Values estimated by a neural network for materials that may not exist (not first-principles results):

BiAl0.25Sc0.75O3/NaSbO3 on SrSnO3(001) by an ML model of a dielectric-dependent hybrid + spin-orbit coupling (remark: this method failed a lab check) -> valence band lineup (first layer measured from the second layer) 1.24 eV